Calculated results with some random noise added

cubic BN, C on N's site next to C on N's site by approximate HSE06 -> equilibrium binding energy at the conduction band's bottom -0.81 eV
hexagonal GeO2, one Hf atom in place of a host Ge atom and the Ge vacancy side by side by approximate HSE06 -> 0/-1 charge-state transition energy above the VBM 2.51 eV